Approximate values from a learned model for real and hypothetical materials (not calculations):

ML-r2SCAN run on Pt3Ge in Pnma, #62, Pt–Ge antisite pair, charge: 0 finished: total energy change on exchanging the positions of two nearby atoms = 1.5 eV
ML-r2SCAN run on AlCu2 in Fd-3m, #227, Cu–Al antisite pair, charge: 0 finished: total energy change on exchanging the positions of two nearby atoms = 1.0 eV
ML-r2SCAN run on Sc2Mn3 in Cmce, #64, Mn–Sc antisite pair, charge: 0 finished: total energy change on exchanging the positions of two nearby atoms = 1.4 eV
ML-r2SCAN run on Hf3Al2C in P4132, #213, Al–Hf antisite pair, charge: 0 finished: total energy change on exchanging the positions of two nearby atoms = 2.6 eV
ML-r2SCAN run on Ni5Ge3 in P63/mcm, #193, Ge–Ni antisite pair, charge: 0 finished: total energy change on exchanging the positions of two nearby atoms = 1.9 eV
ML-r2SCAN run on ZrRu3O8 in Immm, #71, Zr–Ru antisite pair, charge: 0 finished: total energy change on exchanging the positions of two nearby atoms = 0.6 eV
ML-r²SCAN+rVV10 run on Ra3SnO in Pm-3m, #221, Ra–Sn antisite pair, charge: 0 finished: total energy change on exchanging the positions of two nearby atoms = 5.5 eV
ML-r2SCAN run on ScLiO3 in R-3c, #167, Li–Sc antisite pair, charge: 0 finished: total energy change on exchanging the positions of two nearby atoms = 1.1 eV
ML-r2SCAN run on Sc2ReO5 in C2/c, #15, Re–Sc antisite pair, charge: 0 finished: total energy change on exchanging the positions of two nearby atoms = 2.2 eV
ML-r2SCAN run on VIr8 in I4/mmm, #139, V–Ir antisite pair, charge: 0 finished: total energy change on exchanging the positions of two nearby atoms = 0.4 eV
ML-r2SCAN run on Mg3ZnN in Pm-3m, #221, Mg–Zn antisite pair, charge: 0 finished: total energy change on exchanging the positions of two nearby atoms = 1.1 eV
ML-r2SCAN run on Ge2TePb2SeS2 in Fdd2, #43, Ge–S antisite pair, charge: 0 finished: total energy change on exchanging the positions of two nearby atoms = 1.4 eV